Machine-learning estimates for possibly hypothetical materials:

Calculations on the Ca1 O5 Si1 Sn1 (10-2) surface (P-1, #2) (from the bulk band edges) with ML-r2SCAN yield an ionization energy of 7.49 eV. With ML-r2SCAN, we obtain for the Al1 Li2 Pd1 (331) surface (F-43m, #216) a surface energy of 1.02 J/m2. With ML-r2SCAN, we obtain for amorphous Ti77Zr23 oxide (remark: a learned potential made the glass) a static dielectric constant of 29.9. Calculations on the SrHf/a-HfO2 interface with ML-r2SCAN (remark: a learned potential made the glass; this method failed a lab check) yield an effective work function of 3.26 eV.